## P63/mmc MnTe(10-10) on I4/mmm CaO2(001), fit 2
ML-r2SCAN+rVV10 results
remark: this method failed a lab check
interfacial work of separation: 0.32 J/m2

## 1L α-In2Se3 (octahedral In down) contacted by NiSi2(111)
ML-r2SCAN+rVV10 with HSE06 band edges results
remark: this method failed a lab check
n-SBH: -0.44 eV

## YCu5(10-10)/Ca3SnO(110)
ML-r2SCAN+rVV10 with HSE06 band edges results
remark: this method failed a lab check
n-SBH: 0.61 eV

## CsBaTaO4 in P4/nmm, tetragonal, at 300 kelvin
ML-r2SCAN meta-GGA results
isotopically pure κ_ph: 3.9 W/(m·K)